These calculated values have been blurred a little, so none is exact

formula	case	theory	result
AlAs (aluminium arsenide)	N interstitial migration, q=0, unpaired electrons: 1	approximate hybrid DFT (HSE06)	migration barrier (in all three dimensions) 1.98 eV
zircon-type ZrSiO$_4$	Br interstitial migration, q=+1	approximate DFT (r2SCAN)	migration barrier (along [0 0 1]) 0.15 eV